Estimates, from a fitted model

# ML-estimated elastic constant C11 [GPa]; ML-estimated fusion temperature [kelvins]
S2TiAl [Fm-3m, cubic] = 170, 1636
Ag0.97Au0.03 = 128, 1194
Ta0.89W0.11 = 293, 3083
NaTlS2 = 49.6, 858
CsCuF3 = 48.8, 964
TiGe = 228, 1821
Fe2.8012Mn0.1788O4 = 275, 1683
EuTi0.97Nb0.03O3 = 323, 2210
CsHoSI2 = 39.0, 1288
RhAu = 262, 1589
HoNi1.84B2H0.16C [I4/mmm, tetragonal] = 287, 1938
NiRu3Cl4 = 93, 907
Mg0.855Ca0.095O = 297, 2490
Ti0.13Nb0.87N = 591, 2575
NdAlIr5 = 300, 2061
Pt1.59Se2.41 = 167, 1259
Ni0.04Bi0.96 = 63, 512
Y0.15Al0.85N = 303, 2286
Re0.92Mo0.08 = 581, 3118
LiFeF4 = 107, 961
LuGa = 122, 1613
Cu3CF10 = 49.1, 666
Co0.97Sn0.03 = 265, 1610
Re0.99Mn0.01 = 607, 3356